| compound | symmetry | system | theory | result |
|---|---|---|---|---|
| Mg8In3 | P-1 | (11-2) surface | ML-RPBE | DFT-RPBE adsorption energy E_ads of N -0.42 eV |
| ZnV2Si21O48 | C2 | - | ML-r2SCAN+rVV10 | electron effective mass m* 42 m_0 |